Estimated by a model fitted to DFT

alpha-Al2O3 (space group R-3c), Nb on Al's site next to Zr on Al's site / ML-predicted HSE06 / binding energy of the -2 complex: 1.62 eV
ferroelectric orthorhombic HfO2, As_Hf-As_O pair / ML-predicted HSE06 (remark: shallow levels aren't counted) / energy of the +8/+6 transition above the valence band top: 0.54 eV
α-quartz SiO2, Sn substituting for Si immediately neighbouring Sn at a site normally held by Si / surrogate HSE06 / binding energy of the pair in charge state +1: -0.09 eV
4H-SiC, Ga_Si-Pd_Si pair / surrogate HSE06 / binding energy for Ga_Si(-1) + Pd_Si(+1) → Ga_Si–Pd_Si(0): 0.48 eV
wurtzite GaN, complex of F replacing a N atom and interstitial Be / ML-predicted HSE06 (remark: shallow levels aren't counted) / depth of the +2/0 level below the CBM: 0.26 eV
w-AlN, nearest-neighbor pair of Se on the N site and Cl in place of one N atom / estimated HSE06 (remark: shallow levels aren't counted) / distance of the +3/+2 level below the conduction band: 1.42 eV
MgO (space group Fm-3m), manganese migration by the vacancy mechanism, rock-salt, on Mg's site, paired with a vacancy of Mg, charge 0 / ML-predicted r2SCAN / kinetic barrier to long-range diffusion: 2.56 eV